Rough figures, taken from calculations and perturbed at random

Compound; Symmetry; Case; Theory; Result
α-quartz SiO2; -; Al interstitial in charge state +1; approximate r2SCAN; hopping barrier for long-range diffusion (along [0 0 1]) 1.55 eV
HfO2; Pca21; migration of interstitial Cr, polar orthorhombic, charge +3, unpaired electrons: 3; approximate HSE06; diffusion barrier (along [0 0 1]) 4 eV
Si3N4; -; interstitial Ca atoms carrying total charge +2, β-phase; approximate r2SCAN; migration barrier (along [0 0 1]) 0.08 eV